Within ML-r²SCAN+rVV10, CuZn(110) on BeO(11−20) (wurtzite structure) (remark: this method failed a lab check) is found to have a work of separation of 0.50 J/m².
Within ML-r²SCAN+rVV10, Pt3Sn(111) on lanthanum gallate (100) (orthorhombic perovskite structure) (remark: this method failed a lab check) is found to have a work of separation of 1.24 J/m².
cobalt aluminide (110) on dinickel silicide (101) (Co2Si structure) was studied in ML-r²SCAN+rVV10 (remark: this method failed a lab check), where its work of separation equals 3.87 J/m².
Within ML-r²SCAN+rVV10, V(110) on PbF2(111) (fluorite structure) (remark: this method failed a lab check) is found to have a work of separation of 1.86 J/m².
CoAl(110) on V2C(110) (ζ-Fe2N structure) was studied in ML-r²SCAN+rVV10 (remark: this method failed a lab check), where its work of separation equals 3.84 J/m².
Au(001) on B-ended HfB2(0001) (aluminium diboride structure) was studied in ML-r²SCAN+rVV10 (remark: this method failed a lab check), where its work of separation equals 3.01 J/m².
copper(001) on Nb-terminated Nb2AlC(0001) (211 MAX structure) was studied in ML-r²SCAN+rVV10 (remark: this method failed a lab check), where its work of separation equals 4.33 J/m².
chromium(110) on molybdenum disilicide (001) (molybdenum disilicide structure) was studied in ML-r²SCAN+rVV10 (remark: this method failed a lab check), where its work of separation equals 4.22 J/m².
silver(001) on hafnium monosilicide (210) (FeB structure) was studied in ML-r²SCAN+rVV10 (remark: this method failed a lab check), where its work of separation equals 2.14 J/m².
Within ML-r²SCAN+rVV10, Al(001) on PtSi(111) (MnP structure) (remark: this method failed a lab check) is found to have a work of separation of 2.36 J/m².
iridium(111) on yttrium fluoride (111) (β-YF3 structure) was studied in ML-r²SCAN+rVV10 (remark: this method failed a lab check), where its work of separation equals 0.63 J/m².
Within ML-r²SCAN+rVV10, lead(111) on titanium monosilicide (001) (FeB structure) (remark: this method failed a lab check) is found to have a work of separation of 1.33 J/m².
bismuth(0001) on disilicon dinitride oxide (110) (sinoite structure) was studied in ML-r²SCAN+rVV10 (remark: this method failed a lab check), where its work of separation equals 0.54 J/m².
Cu3Au(111) on rhenium trioxide (110) (rhenium trioxide structure) was studied in ML-r²SCAN+rVV10 (remark: this method failed a lab check), where its work of separation equals 0.79 J/m².
tin(100) on magnesium oxide (001) (rock salt structure) was studied in ML-r²SCAN+rVV10 (remark: this method failed a lab check), where its work of separation equals 0.43 J/m².
zirconium(0001) on lithium aluminate (100) (γ-LiAlO2 structure) was studied in ML-r²SCAN+rVV10 (remark: this method failed a lab check), where its work of separation equals 1.21 J/m².
Within ML-r²SCAN+rVV10, ruthenium(0001) on carbon(110) (diamond structure) (remark: this method failed a lab check) is found to have a work of separation of 5.21 J/m².
Within ML-r²SCAN+rVV10, AgMg(110) on W-terminated ditungsten boride (001) (CuAl2 structure) (remark: this method failed a lab check) is found to have a work of separation of 3.08 J/m².
Within ML-r²SCAN+rVV10, CuZn(110) on ruthenium dioxide (101) (rutile structure) (remark: this method failed a lab check) is found to have a work of separation of 1.94 J/m².
Ru(0001) on CaMoO4(001) (scheelite structure) was studied in ML-r²SCAN+rVV10 (remark: this method failed a lab check), where its work of separation equals 1.10 J/m².
Within ML-r²SCAN+rVV10, palladium(001) on Ta-terminated ditantalum nitride (0001) (ε-Fe2N structure) (remark: this method failed a lab check) is found to have a work of separation of 5.81 J/m².
gold(111) on hafnium monosilicide (111) (FeB structure) was studied in ML-r²SCAN+rVV10 (remark: this method failed a lab check), where its work of separation equals 2.67 J/m².
Within ML-r²SCAN+rVV10, Ce(111) on LiTaO3(11−20) (lithium niobate structure) (remark: this method failed a lab check) is found to have a work of separation of 2.07 J/m².
Within ML-r²SCAN+rVV10, tin(100) on PtCoO2(01−12) (delafossite structure) (remark: this method failed a lab check) is found to have a work of separation of 1.55 J/m².
iron(110) on titanium monoboride (210) (FeB structure) was studied in ML-r²SCAN+rVV10 (remark: this method failed a lab check), where its work of separation equals 4.45 J/m².
potassium(110) on S-terminated Ti2SC(0001) (211 MAX structure) was studied in ML-r²SCAN+rVV10 (remark: this method failed a lab check), where its work of separation equals 1.39 J/m².
iridium(001) on Mo-terminated strontium molybdate(IV) (001) (cubic perovskite structure) was studied in ML-r²SCAN+rVV10 (remark: this method failed a lab check), where its work of separation equals 3.20 J/m².
Within ML-r²SCAN+rVV10, Ni(001) on C(001) (diamond structure) (remark: this method failed a lab check) is found to have a work of separation of 4.15 J/m².
Within ML-r²SCAN+rVV10, gold(111) on bismuth oxychloride (001) (matlockite structure) (remark: this method failed a lab check) is found to have a work of separation of 0.39 J/m².
copper(111) on calcium zirconate (001) (orthorhombic perovskite structure) was studied in ML-r²SCAN+rVV10 (remark: this method failed a lab check), where its work of separation equals 1.10 J/m².
Within ML-r²SCAN+rVV10, ruthenium(0001) on gallium oxide (0001) (corundum structure) (remark: this method failed a lab check) is found to have a work of separation of 1.54 J/m².
gold(001) on sodium chloride (001) (rock salt structure) was studied in ML-r²SCAN+rVV10 (remark: this method failed a lab check), where its work of separation equals 0.43 J/m².